a-As37Ga18Te45 / ML-r2SCAN+rVV10 (remark: a learned potential made the glass) / density 5.2 g/cm³
CaTi2HgO6 (space group C2/c), (132) surface / ML-DFT-r2SCAN / surface energy 0.7 J/m²
KHoSe2 (10-11) (space group R-3m), from the bulk band edges / ML-r2SCAN+rVV10 (remark: 4f levels left out) / ionization potential 4.6 eV
boron in rhodium at 550 K / ML-DFT-r2SCAN / free energy of segregation to grain boundaries -1.2 eV
Ni(001)/Ti-terminated Ti2SnC(0001) interface / ML-r2SCAN+rVV10 (remark: this method failed a lab check) / work of separation 5.4 J/m²
orthorhombic Co2Si(100) deposited on orthorhombic Ca2SnO4(101), lattice match 2 / ML-r2SCAN+rVV10 (remark: this method failed a lab check) / work of separation 2.0 J/m²
junction between Ga0.5625Al0.4375As and GaP0.8125As0.1875, pseudomorphic on AlAs0.8125Sb0.1875(001) / ML-HSE06 with spin–orbit coupling (remark: this method failed a lab check) / hole barrier from the first layer into the second -0.1 eV
a-Ga15Se57Te28 / ML-r2SCAN with HSE06's shift (remark: a learned potential made the glass; this method failed a lab check) / predicted Tauc gap 0.9 eV
bismuth trisulfide (space group P-1), hydrogen in an interstitial position, growth conditions giving the lowest defect formation energy / ML-r2SCAN+rVV10 with HSE06 band edges (remark: further charges may be stable) / formation energy with Fermi level in mid gap 0.4 eV
SnGe2Si (space group I-42d), hydrogen in an interstitial position / an ML model of the study of a defect (r2SCAN, against HSE06's band edges) (remark: further charges may be stable) / defect's formation energy in mid-gap, under the growth that favours it 1.9 eV
HfMoO5 (space group C2/c) / ML-DFT-HSE06 (remark: without LO-TO splitting) / highest zone-center phonon frequency 1014 cm⁻¹
ZrGe2O5 (space group C2/m) / ML-r2SCAN+U / predicted band gap 3.3 eV